Estimates, from a fitted model

For each compound: ML-estimated bandgap [eV]; ML-estimated thermal conductivity λ [W m⁻¹ K⁻¹]; ML-estimated static dielectric constant ε_s
Tb4V2C2O7, 1.0 3.3 14
Ce2Cd3Br12, 3.5 0.67 8
Cs2P1.4As0.6PdSe6, 1.5 0.66 9
Ga0.0335Rh0.6365Se2, 0.77 2.7 16
Cs2PdTe8, 0.79 0.62 19
Cd2AsF, 1.4 2.2 23
K2NaFeCl6, 2.2 1.3 7.3
HgBr0.99Cl0.01, 2.7 0.49 15